Task: estimate the ML-r²SCAN+SOC result for (NH4)2KGaF6 (Fm-3m, #225).
Answer: valence-band spin-splitting coefficient α 0.000 eV Å

Task: estimate the ML-r2SCAN result for Mg3Zr3Zn11In3Pt2 (P4/mmm, #123).
Answer: B/G ratio 2.1

Task: estimate the ML-r2SCAN result for Y8AlSe3C4 (R-3m, #166).
Answer: reflectance dip wavelength 445 nm

Q: What does ML-PBEsol give for MnPt4Al3 (R-3m, #166)?
A: The electronic density of states at the Fermi level N(EF) is 0.37 per eV per atom.

Q: What does ML-r²SCAN+rVV10 give for ZnO (0001)A [P63mc] deposited on Sr2Sn (001) [Pnma]?
A: The interface dipole (ID) is 1.6 eV.

Q: What does ML-r²SCAN+rVV10 give for Ba6AuN (P-31m, #162) (remark: probably metallic, and in good metals electrons carry most of the heat)?
A: The κL,min is 0.20 W/m-K.

Q: What does ML-r²SCAN+rVV10 give for W(110) on Y-ended YB2(11−21) (aluminium diboride structure) (remark: this method failed a lab check)?
A: The min(W_sep, 2γ_metal) is 2.9 J/m^2.

Q: What does ML-r2SCAN give for ordered Cu2Cd0.5Zn0.5GeS4 (P-42m, #111)?
A: The Debye temperature from the mean phonon frequency is 391 K.